Surrogate-model predictions

1. SiC, vacancy-mediated Hf_C (V_C partner) carrying total charge 0, 4H: ML-predicted r2SCAN migration barrier 5.72 eV
2. AlN (P63mc), Cr interstitial in the +2 charge state, wurtzite: ML-predicted r2SCAN rate-limiting migration barrier 2.38 eV
3. zinc-blende GaSb, +1 state of Au interstitial: estimated r2SCAN activation energy for migration 0.33 eV
4. Al2O3 (C2/m), Li migration by the vacancy mechanism, θ-phase, on Al's site, paired with a vacancy of Al, charge -5: ML-estimated r2SCAN migration enthalpy 2.2 eV
5. ZnS, Ti_Zn bound to a nearest-neighbour Zn vacancy with charge 0, zinc-blende: surrogate r2SCAN migration energy 1.55 eV
6. GeO2 (P42/mnm), Br interstitial, q = +1, rutile: ML-predicted r2SCAN energy barrier for diffusion (excluding formation) 0.69 eV
7. Ag (Fm-3m), vacancy-mediated copper diffusion, fcc, on Ag's site, paired with a vacancy of Ag: ML-predicted r2SCAN migration energy 0.63 eV